Surrogate-model predictions

| Compound | Theory | Remark | Work of separation W_sep [J/m2] |
|---|---|---|---|
| film of NbB2 (11-20) on Pt3Ge (101) | ML-r2SCAN+rVV10 | - | 3.89 |
| film of KO (111) on AlInN2 (010) [wurtzite (10-10)] | ML-r2SCAN+rVV10 | - | 0.61 |
| Pnnm Zr2Se(110) on Fm-3m Ac(111) | ML-r2SCAN+rVV10 | - | 1.95 |
| film of Cd (10-10) on K3Sb (10-10) | ML-r2SCAN+rVV10 | this method failed a lab check: work of separation | 0.53 |
| Fm-3m Cs2TeBr6(111) on R-3m RbHoS2(0001) | ML-r2SCAN+rVV10 | - | 0.28 |
| film of PbTe (110) on Cu3TaSe4 (110) | ML-r2SCAN+rVV10 | - | 0.66 |
| film of Pt5Se4 (001) on InOF (011) | ML-r2SCAN+rVV10 | this method failed a lab check: work of separation | 0.62 |
| film of Zr5Te4 (100) on BaF2 (110) | ML-r2SCAN+rVV10 | this method failed a lab check: work of separation | 0.52 |
| PdSi (011) (MnP structure)–CoAl (110) interface | ML-r2SCAN+rVV10 | this method has passed no lab check, and failed one on pairs that react | 2.99 |
| film of CrB4 (001) on Pd3Sn (111) | ML-r2SCAN+rVV10 | - | 3.13 |
| Pbcn Rh2O3(001) on F-43m BeSe(110) | ML-r2SCAN+rVV10 | - | 1.7 |
| SiO2 (100) (rutile structure)–Rh (111) interface | ML-r2SCAN+rVV10 | this method failed a lab check: a work of adhesion's change between two substrates | 0.43 |
| film of hexagonal Co (10-11) on W2C (010) | ML-r2SCAN+rVV10 | - | 4.74 |
| film of Li (110) on Pd3S (001) | ML-r2SCAN+rVV10 | - | 3 |
| P63/mmc Nb2GaC(0001) on C2/c BiO2(100) | ML-r2SCAN+rVV10 | this method failed a lab check: work of separation | 5.17 |
| Cu3Au(111) on CeO2(111) (fluorite structure) | ML-r2SCAN+rVV10 | this method failed a lab check: a work of adhesion's change between two substrates | 1.05 |